La₄Mn₆O₁₉ [I23, no. 197] | ML-r2SCAN+U | elastic stiffness constant C11 253 GPa
AgAlSiS4 [I-4] | ML-r2SCAN+rVV10 | specific isochoric heat capacity c_v at T = 298 K 0.505 J g⁻¹ K⁻¹
Sr₁₀Ge₆C [P3̄1m, no. 162] | ML-r²SCAN | interband contribution to ε_2 at 3 eV 9.4
C15H14Cl2Nb2O2 [P-1] | ML-r2SCAN+rVV10 shifted to the HSE06 gap | n(0) 1.94
C₂HAg₂ClN₂Se₂ [P2₁/c, no. 14] | ML-r2SCAN+rVV10 shifted to the HSE06 gap | η_max of an ideal 0.5 μm thick solar cell (direct transitions only) 5.4 %
SnB₂Te₄ [Cccm, no. 66], Br_Te defect, in the growth that favours it most | ML-r2SCAN+rVV10 with HSE06 band edges (remark: further charges may be stable) | energy of formation for net charge -1 with the electron chemical potential at the VBM 2.92 eV
K₃Cr(SeH)₆ [R3̄c, no. 167] | ML-HSE | birefringence Δn 0.074
Mg₅Ga₄CuIr [Cmmm, no. 65] | ML-r²SCAN (remark: probably metallic, and in good metals electrons carry most of the heat) | κ_ph,min 0.789 W m⁻¹ K⁻¹